Estimated by a model fitted to DFT

We ran ML-estimated HSE06 hybrid DFT on the Ca_Zn-S_O complex in zinc oxide and found that its E_bind for (Ca_Zn-S_O) (q = +3) formed from Ca_Zn (q = 0) + S_O (q = +2) + h⁺ (energy cost of separating the pair) is 0.14 eV.
We ran ML-estimated HSE06 hybrid DFT on the N_O-Va_Hf complex in monoclinic hafnium oxide (P21/c, no. 14) and found that its E_bind for Fermi energy at mid-gap (energy cost of separating the pair) is 0.1 eV.
When the Se_P-Va_Ga complex in gallium phosphide is calculated with ML-HSE06 hybrid DFT, the E_bind for (Se_P-Va_Ga) (q = -1) formed from Se_P (q = +1) + Va_Ga (q = -2) (energy cost of separating the pair) is 1.42 eV.
We ran surrogate r2SCAN meta-GGA on Pd_i diffusion in anatase titanium dioxide (I41/amd, no. 141) (q = +3) and found that its migration barrier is 1.17 eV.
We ran estimated HSE06 hybrid DFT on S on O's site next to interstitial O in α-Al2O3 (R-3c) (remark: shallow levels aren't counted) and found that its (2+/+) double donor level above the valence band is 2.2 eV.
When interstitial Cl next to interstitial H in wurtzite GaN (P63mc) is calculated with ML-HSE06 hybrid DFT, the E_bind for Fermi energy at mid-gap (energy cost of separating the pair) is 0.06 eV.
When Mg on W's site next to a vacancy of S in 2H-WS2 (P63/mmc) is calculated with estimated HSE06 hybrid DFT (remark: shallow levels aren't counted), the (−/2−) double acceptor level above the valence band is 0.99 eV.
We ran ML-HSE06 hybrid DFT on the B_La-N_O complex in rhombohedral lanthanum aluminate (R-3c, no. 167) and found that its E_bind for (B_La-N_O) (q = +3) formed from B_La (q = 0) + N_O (q = +3) (energy cost of separating the pair) is 2.15 eV.
When a substitutional C impurity at the N site complexed with the vanadium interstitial in β-silicon nitride (P63/m, no. 176) is calculated with estimated HSE06 hybrid DFT (remark: shallow levels aren't counted), the (+/0) donor level below the conduction band is 2.62 eV.
When Te-vacancy-assisted migration of Te-site C in cadmium telluride (q = 0) is calculated with ML-estimated r2SCAN meta-GGA, the migration barrier is 1.55 eV.
We ran ML-HSE06 hybrid DFT on Ca on Zr's site next to Hf on Zr's site in ZrSiO4 (I41/amd) (remark: shallow levels aren't counted) and found that its (+/0) donor level above the valence band is 0.29 eV.
We ran estimated HSE06 hybrid DFT on the H_i-H_i complex in bixbyite yttrium oxide and found that its E_bind for Fermi energy at the conduction band edge (energy cost of separating the pair) is -0.29 eV.